These calculated values have been blurred a little, so none is exact

approximate HSE06 gives C in place of one O atom next to Mg replacing a Hf atom in monoclinic HfO2 a depth of the +1/0 level below the CBM of 2.12 eV.